At the ML-r2SCAN+rVV10 level, C12H15FN2O4 (C2) shows an E_form of -0.37 eV atom⁻¹.
According to ML-r2SCAN+rVV10, BiSI (P21/m) has an E_form of -0.48 eV atom⁻¹.
According to ML-r2SCAN, Na6MgH8 (Fm-3m) has an E_form of -0.28 eV atom⁻¹.
According to ML-r2SCAN, Pb2SbOsO6 (C2/m) has an E_form of -1.24 eV atom⁻¹.
At the ML-r2SCAN level, LiVRuAl (P4/nmm) shows an E_form of -0.37 eV atom⁻¹.
According to ML-r2SCAN, NaAg2InSc2O6 (R-3m) has an E_form of -2.29 eV atom⁻¹.
According to ML-r2SCAN, Y4CuAg2Al (R-3m) has an E_form of -0.31 eV atom⁻¹.
At the ML-r2SCAN level, AgAu14Pd (Amm2) shows an E_form of -0.01 eV atom⁻¹.
According to ML-r2SCAN+rVV10, C6H4BaN2O5 (P-1) has an E_form of -0.85 eV atom⁻¹.
According to ML-r2SCAN+rVV10, CsKNaRhBr6 (Imm2) has an E_form of -1.37 eV atom⁻¹.
According to ML-r2SCAN+D4, HfSn2Se6 (C2/m) has an E_form of -0.77 eV atom⁻¹.
At the ML-r2SCAN+U level, CuGaCrO4 (C2/c) shows an E_form of -1.85 eV atom⁻¹.